* triclinic I3Br (1-10) surface (P-1): ML-r2SCAN+rVV10 surface energy per unit area 0.15 J/m^2